Values estimated by a neural network for possibly hypothetical materials (not first-principles results):

Calculations on Sr3Sc(BO3)3 (R-3) with ML-DFT-r2SCAN yield an electronic permittivity of 3.12.
Calculations on HgP2 (P4_32_12) with ML-DFT-r2SCAN yield an electronic permittivity by r2SCAN of 11.8.
With ML-DFT-HSE06, we obtain for AgBiNiF6 (P-31c) an electronic permittivity of 2.59.
With ML-DFT-HSE06, we obtain for LuHSe (P-6m2) an electronic permittivity of 7.79.
Calculations on Ga2AlP3 (I-4m2) with ML-r2SCAN and r2SCAN+rVV10 yield an electronic permittivity of 8.6.
Calculations on CdGeAs2 (I-42d) with ML-r2SCANh yield an electronic permittivity of 13.0.
Calculations on SrCa5BiAs3 (C2) with ML-DFT-r2SCAN yield an electronic permittivity of 8.0.
Calculations on Ni6AgOF12 (P-4m2) with ML-r2SCAN+U and HSE06 yield an electronic permittivity of 2.90.